# Predictions of a model fitted to DFT for possibly hypothetical materials (not first-principles results)

With ML-r2SCAN with HSE06 band edges, we obtain for c-BN(001) covered by YPd3 (remark: this method failed a lab check) an n-SBH of 3.7 eV.
Calculations on ordered Sr0.75Ca0.25Te2O7 (P21/c) with ML-DFT (r2SCAN) yield an electronic dielectric permittivity ε_el (r2SCAN meta-GGA) of 3.6.
With ML-r2SCAN+rVV10 with HSE06 band edges, we obtain for single-layer PtTe2 in contact with Re(0001) (remark: this method failed a lab check) an n-SBH of 0.9 eV.
With ML-DFT (r2SCAN), we obtain for TiMo8Zn3Ga2C4 (P-6m2) a bulk elastic modulus of 203 GPa.
Calculations on amorphous Se0.6As0.32Ga0.08 with ML-r2SCAN+D3 (remark: a learned potential made the glass) yield a form. energy of -0.1 eV atom⁻¹.
Calculations on an AgZn4Ga3(010) slab (C2/m) with ML-DFT (r2SCAN) yield a work function of 4.4 eV.
Calculations on Sr6CoNiC6 (Pm) with ML-DFT (r2SCAN) yield a modulus of rigidity (G) of 24 GPa.
Calculations on Bi2Ge3O9 (P63/m) with ML-DD-r2SCANH with spin-orbit coupling yield an estimated band gap of 5.5 eV.